{"compound": "SbSr₈Y₃", "space_group": "R3m, no. 160", "method": "ML-r²SCAN", "mean interband ε″ (800–2500 nm)": 26.8}
{"compound": "Y2RuIr4B4", "space_group": "Fmmm", "method": "ML-r²SCAN", "mean interband ε″ (800–2500 nm)": 20.7}
{"compound": "GdSrZn₂", "space_group": "P4/mmm, no. 123", "method": "ML-r²SCAN", "mean interband ε″ (800–2500 nm)": 31.7}
{"compound": "AlLaMoY", "space_group": "Amm2, no. 38", "method": "ML-r²SCAN", "mean interband ε″ (800–2500 nm)": 40.0}
{"compound": "CuRh₂Sc₃", "space_group": "P6₃/m, no. 176", "method": "ML-r²SCAN", "mean interband ε″ (800–2500 nm)": 39.8}
{"compound": "CoIr₂Sc₃Sn₃", "space_group": "P6̄2m, no. 189", "method": "ML-r²SCAN", "mean interband ε″ (800–2500 nm)": 22.4}
{"compound": "Hf₃NTa", "space_group": "Pm3̄m, no. 221", "method": "ML-r²SCAN", "mean interband ε″ (800–2500 nm)": 28.0}
{"compound": "B₂Sc₃", "space_group": "P4/mbm, no. 127", "method": "ML-r²SCAN", "mean interband ε″ (800–2500 nm)": 30.0}
{"compound": "Ag₃Fe₃In₂Pt₃Si₁₂", "space_group": "Amm2, no. 38", "method": "ML-r²SCAN", "mean interband ε″ (800–2500 nm)": 28.8}
{"compound": "CeRh₄", "space_group": "I4/mmm, no. 139", "method": "ML-r²SCAN", "mean interband ε″ (800–2500 nm)": 69.1}
{"compound": "Pt₅Ti₅Zr₂", "space_group": "Pmmm, no. 47", "method": "ML-r²SCAN", "mean interband ε″ (800–2500 nm)": 46.8}
{"compound": "CLu₅N₄", "space_group": "P4/nmm, no. 129", "method": "ML-r²SCAN", "mean interband ε″ (800–2500 nm)": 8.9}
{"compound": "BiCa₂IrY", "space_group": "P4/mmm, no. 123", "method": "ML-r²SCAN", "mean interband ε″ (800–2500 nm)": 9.3}
{"compound": "PtS₈V₄", "space_group": "P6₃/mmc, no. 194", "method": "ML-r²SCAN", "mean interband ε″ (800–2500 nm)": 20.7}
{"compound": "AgAu₄Ga₂Rh₃Si₃", "space_group": "I4̄, no. 82", "method": "ML-r²SCAN", "mean interband ε″ (800–2500 nm)": 35.5}
{"compound": "AsCd₂Ga", "space_group": "R3̄m, no. 166", "method": "ML-r²SCAN", "mean interband ε″ (800–2500 nm)": 19.1}
{"compound": "CuPd₂Sr₂", "space_group": "C2/m, no. 12", "method": "ML-r²SCAN", "mean interband ε″ (800–2500 nm)": 24.0}
{"compound": "FePtGa", "space_group": "Pnma", "method": "ML-r²SCAN", "mean interband ε″ (800–2500 nm)": 36.7}
{"compound": "B₂Fe₅Re₂Si", "space_group": "P4̄, no. 81", "method": "ML-r²SCAN", "mean interband ε″ (800–2500 nm)": 45.8}
{"compound": "CuGd₆S₅", "space_group": "C2/m, no. 12", "method": "ML-r²SCAN", "mean interband ε″ (800–2500 nm)": 28.6}
{"compound": "Ba₃YZn₄", "space_group": "P4/mmm, no. 123", "method": "ML-r²SCAN", "mean interband ε″ (800–2500 nm)": 32.5}
{"compound": "Mn₂PtSe", "space_group": "Cmcm, no. 63", "method": "ML-r²SCAN", "mean interband ε″ (800–2500 nm)": 14.7}
{"compound": "Al₄Cu₃Ir₄", "space_group": "P2₁, no. 4", "method": "ML-r²SCAN", "mean interband ε″ (800–2500 nm)": 37.1}
{"compound": "La4Al12Ni2Ag2Ru", "space_group": "P21/m", "method": "ML-r²SCAN", "mean interband ε″ (800–2500 nm)": 35.4}